Estimated by a model fitted to DFT

Compound  Functional  Remark  Work of separation [J/m²]
Ti2AlC (0001) deposited on ZrSiSe (001)  ML-estimated r²SCAN+rVV10  -  2.8
Pnma Ni2Si(100) on Pm-3m YPd3(100)  ML-estimated r²SCAN+rVV10  -  3.7
Ag3PS4 (010) deposited on CuPN2 (110)  ML-estimated r²SCAN+rVV10  -  0.8
LaGa2 (10-11) deposited on AgInS2 (110)  ML-estimated r²SCAN+rVV10  this method failed a lab check: work of separation  1.5
ZnSe (100) deposited on K2MgH4 (001)  ML-estimated r²SCAN+rVV10  -  0.8
Pnma SrHfO3(001) on P-4m2 AlInP2(112) [zincblende (110)]  ML-estimated r²SCAN+rVV10  -  1.6
Ti2N (110) deposited on NbAu2 (10-10)  ML-estimated r²SCAN+rVV10  -  4.2
Zr2Se (010) deposited on K3Sb (10-10)  ML-estimated r²SCAN+rVV10  this method failed a lab check: work of separation  0.7
Cu (001) bonded to NbO (110)  ML-estimated r²SCAN+rVV10  this method has passed no lab check, and failed one on pairs that react  2.6
Be (10-10) deposited on PdGe (111)  ML-estimated r²SCAN+rVV10  -  2.8
Ti2AlN (0001) deposited on YMg (111)  ML-estimated r²SCAN+rVV10  -  2.6
P4/mbm RbAlF4(001) on F-43m BN(100)  ML-estimated r²SCAN+rVV10  -  0.4